Approximate values from a learned model for possibly hypothetical materials (not calculations)

- TlScSiSeS3 [P212121, No. 19]: ML-r2SCAN+rVV10 cohesive energy 4.5 eV atom⁻¹